# Neural-network predictions for materials that may not exist (not simulated directly)

We ran ML-r²SCAN on LiBS2 [I-42d] (300 K) and found that its lattice heat conductivity is 16.7 W/m·K.